A fitted model's guesses for known or invented materials (not calculations):

Task: estimate the ML-r²SCAN+rVV10 result for In₈MgLa₂ in P4/mmm.
Answer: rms Fermi velocity 7.16 ×10⁵ m/s

Task: estimate the ML-r2SCAN result for K₄Si₃Ni₁₄Ge₃Rh₁₄ in R3.
Answer: rms Fermi velocity 1.91 ×10⁵ m/s

Task: estimate the ML-r2SCAN result for La₂Zr₄Sb₂Ru in P4/nmm.
Answer: rms Fermi velocity 2.98 ×10⁵ m/s

Q: What does ML-r2SCAN give for Sc3Be4VCo8Sn in I-4m2?
A: The rms Fermi velocity is 2.48 ×10⁵ m/s.

Task: estimate the ML-r2SCAN result for AlCu₁₁La in C2/m.
Answer: rms Fermi velocity 5.23 ×10⁵ m/s

Q: What does ML-r2SCAN give for Cu₃Ni₆Ge₉Pt₁₇W₃ in P4/mmm?
A: The rms Fermi velocity is 3.05 ×10⁵ m/s.

Task: estimate the ML-r2SCAN result for HfPd₃ in Imm2.
Answer: rms Fermi velocity 5.89 ×10⁵ m/s

Q: What does ML-r2SCAN give for LuPd₂W₆ in P2₁/c?
A: The rms Fermi velocity is 3.76 ×10⁵ m/s.

Q: What does ML-r2SCAN give for RhPdSc₂ in Fm3̄m?
A: The rms Fermi velocity is 6.43 ×10⁵ m/s.

Task: estimate the ML-r²SCAN+rVV10 result for AuCu4Se8 in R-3m.
Answer: rms Fermi velocity 4.16 ×10⁵ m/s

Q: What does ML-r2SCAN give for In₂Zn₉Sc in P4/mmm?
A: The rms Fermi velocity is 8.7 ×10⁵ m/s.

Task: estimate the ML-r²SCAN+U result for RuMnAgO₆ in P312.
Answer: rms Fermi velocity 1.58 ×10⁵ m/s

Task: estimate the ML-r2SCAN result for V2NiPt8 in C2/m.
Answer: rms Fermi velocity 2.23 ×10⁵ m/s

Task: estimate the ML-r2SCAN result for AsHf7 in I4/mmm.
Answer: rms Fermi velocity 2.70 ×10⁵ m/s

Q: What does ML-r2SCAN give for Mg2Ru3Au in R-3m?
A: The rms Fermi velocity is 4.36 ×10⁵ m/s.

Task: estimate the ML-r2SCAN result for V2PdPt in C2/m.
Answer: rms Fermi velocity 2.84 ×10⁵ m/s

Q: What does ML-r2SCAN give for CuMo in P4/nmm?
A: The rms Fermi velocity is 6.01 ×10⁵ m/s.

Q: What does ML-r2SCAN give for La₅Zn₃Te₂Pd₅ in P4/mmm?
A: The rms Fermi velocity is 3.99 ×10⁵ m/s.

Q: What does ML-r2SCAN give for Au₄InAl₈Sc₃ in P4mm?
A: The rms Fermi velocity is 6.26 ×10⁵ m/s.

Task: estimate the ML-r2SCAN result for Zn2Ag5Au4 in P2/m.
Answer: rms Fermi velocity 10.2 ×10⁵ m/s

Q: What does ML-r2SCAN give for AuPd₃Ni₃Zn₂ in P4/m?
A: The rms Fermi velocity is 3.63 ×10⁵ m/s.

Q: What does ML-r2SCAN give for AgMg₁₄Th in P4/mmm?
A: The rms Fermi velocity is 5.60 ×10⁵ m/s.

Q: What does ML-r2SCAN give for SnIn₃Au₄ in I4/mmm?
A: The rms Fermi velocity is 12.9 ×10⁵ m/s.

Task: estimate the ML-r2SCAN result for YFe₇B₁₂IrW₃ in P2/m.
Answer: rms Fermi velocity 2.09 ×10⁵ m/s